Estimates for ideal, clean interfaces

| crystal | theory | remark | result |
|---|---|---|---|
| P43212 ZnP2(001) on I23 Bi12GeO20(100) | estimated r2SCAN+rVV10 | - | work of interfacial separation 0.77 J/m² |
| Pnnm CaCl2(100) on R-3m RbSmS2(11-20) | estimated r2SCAN+rVV10 | - | work of interfacial separation 0.49 J/m² |
| WC(10-10) [P-6m2] on top of V6Si5(010) [Ibam] | estimated r2SCAN+rVV10 | - | work of interfacial separation 4.28 J/m² |
| ZrGe(001) [Pnma] on top of Hf5Te4(110) [I4/m] | estimated r2SCAN+rVV10 | - | work of interfacial separation 1.42 J/m² |
| Ir(001) on NbO(110) (niobium monoxide structure) | estimated r2SCAN+rVV10 | this method has passed no lab check, and failed one on pairs that react | work of separation (WoS) 4.2 J/m² |
| Nb3Ge(110) [Pm-3n] on top of MnPd(110) [P4/mmm] | estimated r2SCAN+rVV10 | - | work of interfacial separation 3.51 J/m² |
| TiIr3(110) [Pm-3m] on top of Nb4O5(100) [P42/nmc] | estimated r2SCAN+rVV10 | - | work of interfacial separation 4.6 J/m² |
| Mg(0001)/Sr-ended SrHfO3(101) stack | estimated r2SCAN+rVV10 | this method failed a lab check: a work of adhesion's change between two substrates | work of separation (WoS) 0.75 J/m² |
| TmIn3(110) [Pm-3m] on top of NaScO2(10-14) [R-3m] | estimated r2SCAN+rVV10 | this method failed a lab check: work of separation | work of interfacial separation 0.93 J/m² |
| Al(100) [Fm-3m] on top of Sr2Nb2O7(010) [Cmc21] | estimated r2SCAN+rVV10 | this method failed a lab check: work of separation | work of interfacial separation 0.76 J/m² |
| SiTe2(01-11) [P-3m1] on top of Ti3AlC(100) [Pm-3m] | estimated r2SCAN+rVV10 | - | work of interfacial separation 2.1 J/m² |
| Im-3m Na(100) on R-3m Ba2PCl(10-14) | estimated r2SCAN+rVV10 | this method failed a lab check: work of separation | work of interfacial separation 0.36 J/m² |
| NiAl(110)/AlPO4(10−12) stack | estimated r2SCAN+rVV10 | this method failed a lab check: a work of adhesion's change between two substrates | work of separation (WoS) 0.73 J/m² |
| BeO2H2(001) [P212121] on top of SiC(110) [F-43m] | estimated r2SCAN+rVV10 | - | work of interfacial separation 2.86 J/m² |
| ScRh3(110) [Pm-3m] on top of RbYS2(11-20) [R-3m] | estimated r2SCAN+rVV10 | this method failed a lab check: work of separation | work of interfacial separation 1.46 J/m² |
| CrSb(10-10) [P63/mmc] on top of CaMg2As2(10-11) [P-3m1] | estimated r2SCAN+rVV10 | this method failed a lab check: work of separation | work of interfacial separation 0.52 J/m² |